a-Pr0.6Ge0.4O1.7/gallium nitride insulator-semiconductor interface
functional: ML-r2SCAN with hybrid band edges
remark: a learned potential made the glass; this method failed a lab check; 4f levels left out
electron barrier height: 1.55 eV

ScBi15Sb23 (space group P-1)
functional: ML-r2SCAN+rVV10
predicted energy gap: 0.00 eV

orthorhombic TiSnO4 (space group Cmc2_1)
functional: ML-r2SCAN+rVV10
directionally averaged lattice thermal conductivity κ_l at 300 K for a monoisotopic composition (Peierls–Boltzmann equation, r2SCAN): 9.0 W m⁻¹ K⁻¹

monoclinic Ni3Sn2Si2 (space group P2_1/m)
functional: ML-PBEsol
G: 51 GPa

Ba0.5Pb0.5Zr0.25Hf0.75O3/LaInO3 on LaInO3(001)
functional: an ML model of a dielectric-dependent hybrid with spin–orbit coupling
remark: this method failed a lab check
barrier height for holes going from the first layer to the second layer: 0.31 eV

tetragonal GdTaSiSb4 (space group I-42d)
functional: ML-r2SCAN
bulk modulus B: 70 GPa

R3c BiAlO3(11-20) on P63/mmc GaS(0001)
functional: ML-r2SCAN+rVV10
remark: this method failed a lab check
interface separation energy: 0.27 J m⁻²

chromium aluminum carbide (0001) (P6_3/mmc) on Ag2BaS2 (0001) (P-3m1)
functional: ML-r2SCAN+rVV10
remark: this method failed a lab check
interface separation energy: 2.26 J m⁻²

cubic NaAlO2 (sodium aluminate) (space group Ia-3d), (110) slab
functional: ML-r2SCAN
VBM depth below vacuum: 4.42 eV

tetragonal Y2Co3IrP4 (space group P-4m2)
functional: ML-r2SCAN
formation energy from the elements: -1.02 eV/atom

AlSb/AlAs0.375Sb0.625 on InSb(001)
functional: ML-HSE06 with spin–orbit coupling
remark: this method failed a lab check
barrier height for holes going from the first layer to the second layer: -0.03 eV

interface between molybdenum and gallium antimonide (110)
functional: ML-r2SCAN
interface energy: 1.19 J m⁻²